Approximate values from a learned model for real and hypothetical materials:

LaCoN3 (100) surface (space group P4bm, No. 100)
functional: ML-r2SCAN
meta-GGA (r2SCAN) adsorption energy for *F: -1.57 eV

Li3Ag7Sn2 (space group I4/mmm), (112) surface
functional: ML-RPBE
E_ads(H) from RPBE: 0.14 eV

Na4CeO4 (space group C2/m), (11-2) surface
functional: ML-r2SCAN
meta-GGA (r2SCAN) adsorption energy for *H: -0.60 eV

LiPd2Bi (111) surface (space group Fm-3m, No. 225)
functional: ML-RPBE
E_ads(O) from RPBE: 0.68 eV